Estimates for ideal, clean interfaces

cubic TaN (100) on top of VN (100) by estimated r²SCAN+rVV10 -> work of separation 1.9 J/m²
SrPd2 (110) on top of Ti3B4 (001) by estimated r²SCAN+rVV10 -> work of separation 3 J/m²
BaSiF6 (11-20) on top of Sb2Te2Se (0001) by estimated r²SCAN+rVV10 -> work of separation 0.2 J/m²
TaC (100) on top of GdSb (100) by estimated r²SCAN+rVV10 -> work of separation 1.8 J/m²
CaMg2As2 (0001) on top of CaCrO4 (100) by estimated r²SCAN+rVV10 -> work of separation 1 J/m²
NdS2 (100) on top of RbErO2 (0001) by estimated r²SCAN+rVV10 -> work of separation 0.3 J/m²
R-3c Ti2O3(01-12) on P6/mmm YCu5(10-10) by estimated r²SCAN+rVV10 -> work of separation 2 J/m²
TmTl (110) on top of Ti (10-11) by estimated r²SCAN+rVV10 -> work of separation 2.8 J/m²
Au(111) on LaAlO3(10−14) (rhombohedral perovskite structure) by estimated r²SCAN+rVV10 (remark: this method failed a lab check: a work of adhesion's change between two substrates) -> work of separation 0.8 J/m²
Si (100) on top of FeGa3 (001) by estimated r²SCAN+rVV10 -> work of separation 2.2 J/m²
Cu3Au (111) on top of Ga (001) by estimated r²SCAN+rVV10 -> work of separation 2.1 J/m²
P63/mcm Ti5Si3(0001) on Imm2 Cu2SnTe3(101) by estimated r²SCAN+rVV10 -> work of separation 2.6 J/m²
HfMo2 (110) on top of Mo2B (001) by estimated r²SCAN+rVV10 -> work of separation 5.2 J/m²
AlB2-type YSi2 (11-20) on top of BaPdS2 (110) by estimated r²SCAN+rVV10 (remark: this method failed a lab check: work of separation) -> work of separation 0.6 J/m²
P21/c MoO2(10-1) on I-4 Ti3Ge(101) by estimated r²SCAN+rVV10 -> work of separation 3.5 J/m²
MnPt (101) on top of Pd2Si (11-21) by estimated r²SCAN+rVV10 -> work of separation 3.1 J/m²